Approximate values: calculated results with some random noise added.

Checked the approximate r2SCAN+rVV10 with HSE06 band edges valence band lineup (WSe₂ measured from MgPSe₃) for monolayer MgPSe₃ stacked on monolayer WSe₂ (remark: this method failed a lab check: barrier for holes) and got about 1.47 eV.
For Te in place of As at the interface of Al0.5Ga0.5As on GaAs(001) (0.78×10¹⁴ per cm²), we find the approximate r2SCAN meta-GGA bulk-to-interface segregation energy ΔE_seg (GaAs bulk reference) to be about 0.1 eV.
Next is the O interstitial at the interface between GaAs and the Ge(001) substrate (1.55×10¹⁴ per cm²) (remark: a nearly equal site gives another shift), where approximate r2SCAN meta-GGA puts the band offset shift (GaAs − Ge) at 0.05 eV.
For In migration by the vacancy mechanism in W (Im-3m, bcc, on W's site, paired with a vacancy of W), the approximate r2SCAN meta-GGA migration barrier in all three dimensions is about 1.9 eV.
The approximate HSE06 hybrid DFT result for the barrier to migration along the (0 0 1) plane of Pd migration by the interstitial mechanism in BeO (P63mc, wurtzite, charge 0) is 0.03 eV.
For the impurity segregation energy from the bulk of sample 6 of silicon contacted by amorphous Ti₀.₅₀Si₀.₅₀ with the Si atom at site 3 of plane 1 (adjacent to 4 Ti and 2 Si) replaced by Ga, approximate HSE06+SOC yields -1.0 eV.
Within approximate r2SCAN+rVV10 with HSE06 band edges, the conduction band lineup (Mo₀.₅W₀.₅S₂ measured from PtS₂) for Mo0.5W0.5S2 on PtS2 comes to 0.44 eV.
For 1L-HfS₂ supported on AuIn₂(111), the work of adhesion W_adh for rigid separation at the approximate r2SCAN+rVV10 level of theory is about 0.3 J/m².
For Be on Al's site next to Sc on Al's site in wurtzite AlN (P63mc), the relative energy of the most stable configuration found at 4.37 Å separation (q = -1, closest pair set to zero) expected from approximate r2SCAN meta-GGA is 0.1 eV.
System: Si on C's site next to a vacancy of C in 4H-SiC (P63mc) (remark: Si_C–v_C(-2) can rearrange into a lower defect; Si_C–v_C can rearrange into a lower defect); functional: approximate r2SCAN meta-GGA; charge-state transition level (-1/-2) referenced to the VBM: 2.83 eV.
For the valence band lineup (Lu₂O₃ measured from GaN) of Ia-3 Lu2O3(100) on F-43m GaN(100), approximate r2SCAN+rVV10 with HSE06 band edges yields about -2.02 eV.
If approximate HSE06 hybrid DFT is used for Al_{Ga}-Hᵢ in wurtzite GaN, the resulting binding energy E_b (isolated defects minus complex) for neutral defects is about 0.1 eV.
In approximate HSE06 hybrid DFT, the binding energy E_b (isolated defects minus complex) for Si_{La}⁻¹ + V_{La}⁻³ ⇌ (Si_{La}-V_{La})⁻⁴ associated with Si_{La}-V_{La} in hexagonal La₂O₃ (P3̄m1, trigonal) (remark: the host may rearrange around Si_La–v_La(-4); Si_La–v_La(-4) may not be converged; Si_La–v_La can rearrange into a lower defect) is 0.23 eV.
The short answer is that the approximate r2SCAN meta-GGA migration barrier in all three dimensions for the Y–vacancy pair moving on the Ga sublattice in zinc-blende GaP (q=-3) is about 2.6 eV.
